Machine-learning estimates, not calculations

At the surrogate r2SCAN+rVV10 level, a ScVO$_{4}$ (110)/NiWO$_{4}$ (120) junction shows a W$_{sep}$ of 1.21 J m⁻².

According to surrogate r2SCAN+rVV10, a PbTe (110)/InI (111) junction has a W$_{sep}$ of 0.38 J m⁻².

According to surrogate r2SCAN+rVV10, a PtSb (10$\bar{1}$0)/CuGaSe$_{2}$ (101) junction (remark: this method failed a lab check: work of separation) has a W$_{sep}$ of 0.63 J m⁻².

At the surrogate r2SCAN+rVV10 level, a Cu$_{2}$ZnGeSe$_{4}$ (001)/LaCuOSe (102) junction shows a W$_{sep}$ of 0.71 J m⁻².

According to surrogate r2SCAN+rVV10, a NbIr$_{3}$ (100)/CaF$_{2}$ (111) junction (remark: this method failed a lab check: work of separation) has a W$_{sep}$ of 0.8 J m⁻².

According to surrogate r2SCAN+rVV10, Pm-3m VIr3(100) on Pnnm NiSb2(010) has a W$_{sep}$ of 3.44 J m⁻².

At the surrogate r2SCAN+rVV10 level, a Hf$_{5}$Ge$_{3}$ (10$\bar{1}$0)/AuZn (110) junction shows a W$_{sep}$ of 3.63 J m⁻².

According to surrogate r2SCAN+rVV10, a K$_{3}$AuO (110)/Y$_{2}$O$_{3}$ (110) junction has a W$_{sep}$ of 1.26 J m⁻².

At the surrogate r2SCAN+rVV10 level, an AuSn (10$\bar{1}$1)/NbAs (001) junction shows a W$_{sep}$ of 2.97 J m⁻².

According to surrogate r2SCAN+rVV10, I41md NbP(103) on Im-3m K(100) has a W$_{sep}$ of 1.13 J m⁻².

At the surrogate r2SCAN+rVV10 level, Fd-3m MgCu2(110) on P4mm PbTiO3(100) (remark: this method failed a lab check: work of separation) shows a W$_{sep}$ of 1.77 J m⁻².

According to surrogate r2SCAN+rVV10, a NdZn (100)/HfB$_{2}$ (11$\bar{2}$0) junction has a W$_{sep}$ of 3.67 J m⁻².

At the surrogate r2SCAN+rVV10 level, Fm-3m RbBr(100) on P-4m2 CdZnTe2(100) [zincblende (110)] shows a W$_{sep}$ of 0.19 J m⁻².

At the surrogate r2SCAN+rVV10 level, a LaYO$_{3}$ (001)/CuInO$_{2}$ (01$\bar{1}$2) junction shows a W$_{sep}$ of 1.43 J m⁻².

According to surrogate r2SCAN+rVV10, a ScB$_{12}$ (111)/Na$_{2}$Te (111) junction (remark: this method failed a lab check: work of separation) has a W$_{sep}$ of 0.61 J m⁻².

According to surrogate r2SCAN+rVV10, a Ba$_{2}$SnO$_{4}$ (001)/ZrSe$_{3}$ (001) junction has a W$_{sep}$ of 0.38 J m⁻².